Surrogate-model predictions for possibly hypothetical materials:

When the (101) surface of Ca2Cu3 [Immm] is calculated with ML-DFT-r2SCAN, the work function φ is 2.78 eV.

We ran ML-r2SCAN+rVV10 with HSE06 band edges on monolayer BiOBr on graphite (remark: this method failed a lab check) and found that its electron barrier height is -0.17 eV.

We ran ML-DFT-HSE06 on triclinic GaZrO4 [P1] and found that its estimated E_g is 3.99 eV.

When the (102) surface of HfRhAl5 [P4/mmm] is calculated with ML-DFT-r2SCAN, the work function φ is 4.37 eV.

We ran ML-DFT-r2SCAN on trigonal Hf4Sn2BN [P-3m1] and found that its plasma energy is 4.71 eV.

We ran ML-r2SCAN with HSE06 band edges on the O-terminated diamond (001)/YAg interface (remark: this method failed a lab check) and found that its electron barrier height is 4.14 eV.

We ran ML-DD-RSH-CAM with spin-orbit coupling on triclinic Ba5Hf2S11 [P-1] and found that its estimated E_g is 2.61 eV.

When monolayer MoTe2 on a TiS2 electrode is calculated with ML-r2SCAN+rVV10, the unrelaxed work of adhesion is 0.32 J m-2.